Surrogate-model predictions

- ThN(100)/Cu₂ZnGeS₄(001) junction: ML-predicted r²SCAN+rVV10 (remark: this method failed a lab check: work of separation) work of separation 1.9 J/m²
- Cu(111)/InI(010) junction: ML-predicted r²SCAN+rVV10 (remark: this method failed a lab check: work of separation) work of separation 1 J/m²
- F-43m AlSb(110) on Pnma YFeO3(001): ML-predicted r²SCAN+rVV10 work of separation 1.3 J/m²
- CoSi₂(111)/Nb₅Se₄(110) junction: ML-predicted r²SCAN+rVV10 work of separation 1.5 J/m²
- LaPd₃(100)/Sn(110) junction: ML-predicted r²SCAN+rVV10 work of separation 2.9 J/m²
- cubic NbN(100)/YSi(001) junction: ML-predicted r²SCAN+rVV10 work of separation 1.6 J/m²
- MoC(101̄0)–Be(0001) interface: ML-predicted r²SCAN+rVV10 (remark: this method has passed no lab check, and failed one on pairs that react) work of separation 4.5 J/m²
- RbO(001)/AuBr(001) junction: ML-predicted r²SCAN+rVV10 work of separation 0.4 J/m²
- NiAs(101̄0)/Nb₅Te₄(110) junction: ML-predicted r²SCAN+rVV10 work of separation 0.9 J/m²
- Mo-terminated SrMoO₃(001)–La(111) interface: ML-predicted r²SCAN+rVV10 (remark: this method has passed no lab check, and failed one on pairs that react) work of separation 2.6 J/m²
- Ti₂N(101)–Ca(001) interface: ML-predicted r²SCAN+rVV10 (remark: this method has passed no lab check, and failed one on pairs that react) work of separation 1.8 J/m²
- TiH₂(112)/CdZnTe₂(112) [zincblende (110)] junction: ML-predicted r²SCAN+rVV10 (remark: this method failed a lab check: work of separation) work of separation 0.9 J/m²
- NbSb₂(101̄)/TeO₂(100) junction: ML-predicted r²SCAN+rVV10 (remark: this method failed a lab check: work of separation) work of separation 0.4 J/m²
- ThTe(100)/SnO₂(100) junction: ML-predicted r²SCAN+rVV10 (remark: this method failed a lab check: work of separation) work of separation 5.7 J/m²
- Fm-3m PrH2(111) on P-3m1 La2O3(0001): ML-predicted r²SCAN+rVV10 (remark: this method failed a lab check: work of separation) work of separation 1.7 J/m²
- TaNi₃(010)/LaAsTe(101) junction: ML-predicted r²SCAN+rVV10 (remark: this method failed a lab check: work of separation) work of separation 2.3 J/m²
- P-62m TaN(11-20) on Im-3m Mo(110): ML-predicted r²SCAN+rVV10 work of separation 3.9 J/m²
- HgIn(011̄2)/LiPb(112̄0) junction: ML-predicted r²SCAN+rVV10 work of separation 0.9 J/m²
- TiSi₂(010) [Cmcm]/Pd₄S(001) junction: ML-predicted r²SCAN+rVV10 work of separation 4.6 J/m²
- BaSrTi₂O₆(110) [perovskite (100)]/LiF(100) junction: ML-predicted r²SCAN+rVV10 work of separation 1.3 J/m²
- VC(001)–Y(0001) interface: ML-predicted r²SCAN+rVV10 (remark: this method has passed no lab check, and failed one on pairs that react) work of separation 2.9 J/m²
- hexagonal BN(0001)/MgBe₂N₂(0001) junction: ML-predicted r²SCAN+rVV10 work of separation 0.3 J/m²
- Zr₃Ge(100)/Pt(100) junction: ML-predicted r²SCAN+rVV10 work of separation 5.6 J/m²
- FeNi₃(110)/Co₂Si(100) junction: ML-predicted r²SCAN+rVV10 work of separation 5.3 J/m²
- Al₄CO₄(010)/TiO₂(100) [P4₂/mnm] junction: ML-predicted r²SCAN+rVV10 work of separation 1.1 J/m²
- Fm-3m Rh(100) on P4mm PbTiO3(210): ML-predicted r²SCAN+rVV10 (remark: this method failed a lab check: work of separation) work of separation 1.9 J/m²
- Mo₅Ge₃(101)/Zn₂PN₃(100) junction: ML-predicted r²SCAN+rVV10 (remark: this method failed a lab check: work of separation) work of separation 2.1 J/m²
- MgAl₂O₄(111)/FeP₂(001) junction: ML-predicted r²SCAN+rVV10 work of separation 2.5 J/m²
- Cmcm NiB(111) on Fm-3m NaCl(110): ML-predicted r²SCAN+rVV10 (remark: this method failed a lab check: work of separation) work of separation 0.4 J/m²
- rhombohedral CuAlO₂(011̄2)/CoCr₂O₄(110) junction: ML-predicted r²SCAN+rVV10 work of separation 1.3 J/m²
- MoP(101̄0)/NdGa₂(0001) junction: ML-predicted r²SCAN+rVV10 work of separation 3 J/m²
- Fm-3m Ag(110) on P4/mmm TiAl(110): ML-predicted r²SCAN+rVV10 work of separation 2.4 J/m²